Formula	Symmetry	Method	Bulk modulus B [GPa]
LiAlB4C4	C2/m	ML-r2SCAN	143
Zr2V	Cmcm	ML-r2SCAN	89
Li8Ge2TeO7	P21/m	ML-r2SCAN+rVV10	58
Ba2LiSn3Ge3	P-6m2	ML-r2SCAN	40.5
Sc4Fe2Be5As	Amm2	ML-r2SCAN	96
TcTe2	C2/m	ML-r2SCAN	34.7
LaY3Mn3VO14	P-1	ML-r2SCAN+U	191
Sr4Si2TeSe2S5	P1	ML-r2SCAN+rVV10	40.2